Estimates, from a fitted model

Table. ML-estimated modulus of compression [GPa].
Ce<sub>0.15</sub>La<sub>0.85</sub>Br<sub>3</sub> is 29.9
Co<sub>5</sub>Si<sub>8</sub> is 181
In0.539Nb3Te3.9P0.1 is 74
HfTa<sub>0.9306</sub>Nb<sub>0.0594</sub> is 137
Cd<sub>0.6</sub>In<sub>0.4</sub> is 46.7
AsGa<sub>6</sub> is 55
Eu<sub>0.98</sub>La<sub>0.02</sub>Al<sub>4</sub> is 58
CrFeGe is 138
Sn0.98Pb0.02 is 49.6
HgCl<sub>1.2</sub>Br<sub>0.8</sub> is 15.2
CsInNSe is 31.2
RbAgC2N2 is 14.6
N<sub>2</sub>Zn is 80
Sc(TaO3)3 is 177
O<sub>4</sub>Sb<sub>2</sub>Sr (P4<sub>2</sub>/mbc) is 33.4
P<sub>2</sub>S<sub>5</sub> is 10.4
N<sub>3</sub>Pd<sub>2</sub>Ti<sub>6</sub> is 212
La<sub>2</sub>O<sub>7</sub>Pt<sub>2</sub> is 175
C<sub>2</sub>Nb<sub>4</sub>Tl is 195
Sc<sub>0.7</sub>Ir<sub>0.3</sub>O<sub>2</sub> is 179
Bi<sub>2</sub>Mn<sub>2</sub>O<sub>7</sub> is 127
FePdSn is 118
CMo<sub>2</sub>Pd<sub>2</sub> is 265
Cu<sub>3</sub>Br<sub>0.049</sub>N<sub>0.931</sub>O<sub>0.05</sub> is 112